Sc4Mo4F27 in I4/mmm, (001) surface
functional: ML-r2SCAN
vacuum work function: 6.35 eV

BaTi4O9 in #150
functional: ML-HSE06
estimated energy gap: 4.51 eV

Ag2TaXeF11 in #8, (1 3 -3) surface
functional: ML-r2SCAN+rVV10
surface energy per unit area: 0.25 J m⁻²

RuO2(110)/single-layer BiOCl junction
functional: ML-r2SCAN+rVV10
energy per unit area to separate the interface into unrelaxed slabs: 0.43 J m⁻²

K5LaW4O16 in #88
functional: ML-r2SCAN
compression modulus: 36.4 GPa

C15H12O4 in #4
functional: ML-r2SCAN+rVV10
shear modulus: 5.5 GPa

ScIr3Pt2 in #189
functional: ML-r2SCAN
plasma energy: 4.26 eV

Sr2Bi2O5 in P-1
functional: ML-r2SCAN
CBM effective mass: 1.12 m₀